These calculated values have been blurred a little, so none is exact

When the Mg_Hf-Y_Hf pair in monoclinic HfO2 (P21/c) is calculated with approximate HSE06 (remark: the host may rearrange around Mg_Hf–Y_Hf(+1); the host may rearrange around Mg_Hf(+1)), the binding energy (positive if they attract) (Mg_Hf(+1) + Y_Hf(0) → Mg_Hf–Y_Hf(+1)) is 0.7 eV.
We ran approximate HSE06 on the C_O-Si_Ga complex in β-Ga2O3 and found that its binding energy (positive if they attract) (C_O(0) + Si_Ga(+1) → C_O–Si_Ga(+1)) is 0.21 eV.
When a F atom at an interstitial site beside a La atom occupying a Zr site in monoclinic ZrO2 is calculated with approximate HSE06 (remark: La_Zr–F_i(+1) can rearrange into a lower defect; the host may rearrange around La_Zr–F_i(+1); a lower state of La_Zr–F_i(+1) may be missing; F_i(+1) can rearrange into a lower defect; F_i can rearrange into a lower defect), the charge-conserving binding energy for La_Zr(0) + F_i(+1) → La_Zr–F_i(+1) is 2.53 eV.
When the F_i defect and a single Mg atom replacing Si side by side in 4H-SiC (P63mc) is calculated with approximate HSE06, the pair binding energy (Mg_Si(-2) + F_i(-1) → Mg_Si–F_i(-3)) is -0.71 eV.
When the 1NN complex of the Si_Al substitutional defect with Mg at a site normally held by Al in θ-Al2O3 is calculated with approximate HSE06, the charge-conserving binding energy for Mg_Al(-1) + Si_Al(+1) → Mg_Al–Si_Al(0) is 0.72 eV.
We ran approximate HSE06 on O on the N sublattice with C substituting for N as its nearest neighbour in wurtzite GaN (P63mc) and found that its binding energy when E_F lies at the conduction band's bottom is 0.22 eV.
We ran approximate HSE06 on the 1NN complex of the Se-on-Si substitution with one Sn atom in place of a host Si atom in silicon and found that its binding energy (positive if they attract) (between neutral defects) is 0.29 eV.
When F in place of one O atom paired with a F atom occupying an O site in HfZrO4 (Pc) (an ordered alloy) is calculated with approximate HSE06, the binding energy (positive if they attract) (F_O(+1) + F_O(+1) → F_O–F_O(+2)) is -0.4 eV.
When As on Ga's site next to B on Ga's site in zinc-blende GaAs (F-43m) is calculated with approximate HSE06, the neutral complex dissociation energy is 0 eV.
When a nearest-neighbor pair of Te substituting for Sb and Te in place of one Sb atom in GaSb-I is calculated with approximate HSE06, the pair binding energy for a Fermi level at the valence band's top is -0.06 eV.
When Y substituting for Al adjacent to Si at a site normally held by Al in w-AlN is calculated with approximate HSE06, the neutral binding energy is 0.65 eV.
When the S-on-O substitution next to a single F atom replacing O in low quartz (SiO2) is calculated with approximate HSE06 (remark: F_O–S_O(+1) has rearranged away from the named sites), the binding energy (attraction positive) for F_O(+1) + S_O(0) → F_O–S_O(+1) is 0.18 eV.